Machine-learning estimates for materials that may not exist (not first-principles results):

crystal & space group & system & theory & remark & result \\
\hline
orthorhombic PMW & Pnma, orthorhombic & Ga(i) & an ML model of the study of a defect (r2SCAN, against HSE06's band edges) & further charges may be stable & defect formation energy at mid-gap under the most favorable growth conditions 1.46 eV \\
monoclinic SrAg2SiSeS3 & Cm, monoclinic & - & ML-hybrid DFT (HSE06) & - & estimated VBM–CBM gap 1.56 eV \\
Pt(111) on ZrC(001) (rock salt structure) & - & - & ML-r2SCAN+rVV10 & this method failed a lab check & work of separation 3.45 J/m2 \\
tetragonal HfZrSi & P4/nmm, tetragonal & Hf–Zr exchange defect, charge: 0 & ML-DFT (r2SCAN) & - & energy cost of swapping two nearby atoms 0.20 eV \\